Rough figures, taken from calculations and perturbed at random

Within approximate HSE06, S on O's site next to Si on Hf's site in monoclinic HfO2 (P21/c) (remark: S_O–Si_Hf(+4) has rearranged away from the named sites; a level of S_O–Si_Hf may be missing) is found to have a binding energy (positive if they attract) (S_O(+4) + Si_Hf(0) → S_O–Si_Hf(+4)) of 3.82 eV.